{"formula": "Ba1 Cs1 K1 Pd1 S7 Si2", "sg": "P-1", "xc": "ML-r²SCAN+rVV10", "estimated energy band gap [eV]": 2.0}
{"formula": "Li3B15Te2Pb6O36", "sg": "P21", "case": "(102) surface", "xc": "ML-r²SCAN+rVV10", "γ_surf [J/m^2]": 0.8}
{"formula": "Y3AgGeSe7", "sg": "P63", "xc": "ML-HSEsol", "estimated energy band gap [eV]": 2.1}
{"formula": "Au1 Ba1 Te3 Y1", "sg": "Pnma", "xc": "ML-r²SCAN+rVV10", "enthalpy of formation [eV/atom]": -1.4}
{"formula": "ScAs on 4H-SiC(000-1)", "xc": "ML-r2SCAN meta-GGA", "interfacial energy per unit area (γ_int) [J/m^2]": 2.1}
{"formula": "Au4 Ga1 Sc2 Zn1", "sg": "Amm2", "xc": "ML-r2SCAN meta-GGA", "enthalpy of formation [eV/atom]": -0.6}
{"formula": "K (110) on LiTaO3 (10−10) (lithium niobate type)", "xc": "ML-r²SCAN+rVV10 with HSE06 band edges", "ΦBn [eV]": 0.3}
{"formula": "Ba1 S4 Sn1 Zn1", "sg": "Fdd2", "case": "Sn-site Sb", "xc": "ML-r²SCAN+rVV10 with HSE06 band edges", "remark": "further charges may be stable", "(+1/0) thermodynamic transition level above the valence band edge [eV]": 1.9}